Machine-learning estimates for possibly hypothetical materials.

At the ML-HSE06 on a learned potential's paths level, Ag migration by the vacancy mechanism in LaAgTe2 (space group P21/c) (charge: 1, path: the easiest) shows an Em of 0.74 eV.

According to ML-r2SCAN meta-GGA, TaTi2B (space group No. 63) has a predicted band gap Eg of 0.00 eV.

At the ML-r2SCAN meta-GGA level, the interface between Rh3Au and amorphous HfO2 (remark: a learned potential made the glass) shows a work per unit area to separate the interface without relaxation of 1.22 J m⁻².

At the ML-r2SCAN meta-GGA level, Sr3ZnGe2 (space group P21/c) shows an effective hole mass of 1.29 m_0.

According to ML-r²SCAN with hybrid band edges, amorphous CaO on a Si substrate (remark: a learned potential made the glass; this method failed a lab check) has a CBO (barrier for electrons) of 1.05 eV.

According to ML-HSE06 hybrid DFT, BiTeRhSeO2 (space group No. 2) has an ε∞ of 11.5.

According to ML-r²SCAN+U, Nb3Cd2Ni4SnO15 (space group Pc) has a CBM effective mass of 4.2 m_0.

At the ML-r2SCAN meta-GGA level, IrLu on amorphous HfO2 (remark: a learned potential made the glass) shows a work per unit area to separate the interface without relaxation of 3.48 J m⁻².

At the ML-r2SCAN meta-GGA level, Fr4Na3CuH15F5 (space group Cmc21) shows a shear modulus of 9.1 GPa.

According to ML-r2SCAN meta-GGA, Ru13Fe3Al6Sc2Hf2 (space group No. 8) has a heat of formation of -0.53 eV atom⁻¹.

According to ML-r2SCAN meta-GGA, Au alloyed with Pd (T = 700 K) has a grain-boundary segregation free energy ΔG_seg of -0.06 eV.

At the ML-r2SCAN meta-GGA level, the HfC/CdZnTe2 (001) contact shows a specific interface energy γi of 1.00 J m⁻².

According to ML-HSE06 hybrid DFT, NiSrP2O7 (011) (space group No. 2) (from the bulk band edges) has an ionization energy of 8.29 eV.

According to ML-r²SCAN with HSE06 band edges, a Sb atom occupying a Sn lattice site in Sn3GeO8 (space group No. 71) (under the most favorable growth conditions for the defect) (remark: further charges may be stable) has a formation energy with the Fermi level at midgap of -1.51 eV.

At the ML-HSE06 hybrid DFT level, SnCrMn2O6 (space group No. 14) shows a predicted band gap Eg of 3.38 eV.

At the ML-GW (G₀W₀@r²SCAN) level, TiHf3O8 (space group No. 148) shows a predicted band gap Eg of 5.03 eV.

At the ML-r²SCAN+rVV10 with HSE06 band edges level, the Ta3N5 (110) (pseudobrookite type)/Ir (111) interface shows an n-type SBH of 0.78 eV.

According to ML-r2SCAN meta-GGA, layered perovskite Ti4La4BaO15 has an ε∞ of 5.46.

According to ML-HSE06 hybrid DFT, BiZnAlSrSbS3 (space group No. 29) has a static relative permittivity of 14.0.

At the ML-r²SCAN+rVV10 level, Pb3Cs2I8 (space group No. 12) shows a predicted band gap Eg of 3.09 eV.

At the ML-r²SCAN+rVV10 level, glassy 56SiO2–27TiO2–17GeO2 (mol%) (remark: a learned potential made the glass) shows a ΔE_form of -2.83 eV atom⁻¹.

According to ML-r²SCAN+rVV10, amorphous Sb68Zn26Mg6 oxide (remark: a learned potential made the glass) has a density ρ of 5.84 g/cm³.

At the ML-r2SCAN meta-GGA level, Mg3Cs14Se4S7 (space group No. 225) shows a CBM effective mass of 0.57 m_0.

At the ML model of the study of a defect (r²SCAN+rVV10, against HSE06's band edges) level, a Li atom occupying a Zn lattice site in Zn4Te3Se (space group No. 215) (remark: further charges may be stable) shows a ΔHf of the defect at EF = E_VBM + Eg/2 in its most favorable growth limit of -0.07 eV.